Surrogate-model predictions

With ML-estimated r²SCAN+rVV10, we obtain for Fm-3m MgO(100) grown on F-43m TbNiSb(100) a work of separation per unit area of 0.8 J/m2.